| formula | space group | case | functional | remark | result |
|---|---|---|---|---|---|
| Ta2GaCuCl4O4 | Pmmn | - | ML-r2SCAN+rVV10 | - | shear modulus G 18.9 GPa |
| Ag2FeGeSe4 | I-42m | (001) surface, from the bulk band edges | ML-DFT-r2SCAN | - | IP 4.84 eV |
| tetragonal Ca2SiO4 | I4/mmm | substitutional aluminum on the silicon site | ML-r2SCAN with HSE06 band edges | further charges may be stable | ε(0/−1) − Ev 0.85 eV |
| C8H6Cl2O2 | P-1 | - | ML-r2SCAN+rVV10 | - | hole effective mass mh* 5.5 m0 |
| La0.5Bi0.5InO3–PbSnO3 heterointerface, coherently strained to (001)-oriented NdScO3 | - | - | an ML model of a dielectric-dependent hybrid + spin-orbit coupling | this method failed a lab check | ΔEc (second layer relative to the first layer) -1.09 eV |
| La5As2Ge5 | P321 | - | ML-DFT-r2SCAN | - | intraband plasma frequency 2.03 eV |
| triclinic Ba2Sr2Zn4NiP6Pd | P1 | - | ML-DFT-HSE06 | - | estimated VBM–CBM gap 0.32 eV |
| CdZnSi2N4 | I-4 | N vacancy | ML-r2SCAN with HSE06 band edges | further charges may be stable | ε(0/−1) − Ev 3.50 eV |